Learned estimates of DFT results for known or invented materials (not calculations)

Formula, Space group, Theory, Plasma frequency [eV]
Fe4Sb12Yb skutterudite, -, ML-r2SCAN, 1.4
CaCrGe, Pnma, ML-r2SCAN, 1.6